Machine-learning estimates, not calculations

1. diamond cubic Si (Fd-3m), (Cu_i–I_Si) defect complex: estimated HSE06 hybrid DFT (remark: shallow levels aren't counted) double donor level (+1/+2) above E_v 0.62 eV
2. ordered zincblende In0.5Ga0.5As, Sn_i migration, q = 0: ML-HSE06 hybrid DFT migration barrier 0.59 eV